## FeMnF5 (iron manganese fluoride) [P212121]
ML-r2SCAN+U results
m_e* along c: 19.9 m₀

## Cs2RbAsO4 [I-4m2]
ML-DFT-r2SCAN results
m_e* along c: 0.45 m₀

## Li3GdAl3Ag3I12Br6 [R3]
ML-r2SCAN+rVV10 results
m_e* along c: 31 m₀

## BaCo(SO4)2 [R-3]
ML-r2SCAN+U results
m_e* along c: 37 m₀

## MoS3 (molybdenum sulfide) [Cmcm]
ML-r2SCAN+rVV10 results
m_e* along c: 0.41 m₀

## Ag2MoO4 (silver molybdenum oxide) [I-42m]
ML-DFT-r2SCAN results
m_e* along c: 0.81 m₀

## SiP4O12 [P2]
ML-DFT-r2SCAN results
m_e* along c: 0.56 m₀

## Ca2BeZrS5 (calcium beryllium zirconium sulfide) [Cmc21]
ML-DFT-r2SCAN results
m_e* along c: 1.21 m₀

## Rb2Hg5B12As2H16 [P-1]
ML-DFT-r2SCAN results
m_e* along c: 0.63 m₀

## GdBiCu2O2Se2 [P4mm]
ML-DFT-r2SCAN results
m_e* along c: 0.43 m₀

## ordered Rb0.75K0.25GaO2 [P21/c]
ML-r2SCAN+rVV10 results
m_e* along c: 0.38 m₀

## Ba2H2S [P-3m1]
ML-DFT-r2SCAN results
m_e* along c: 0.60 m₀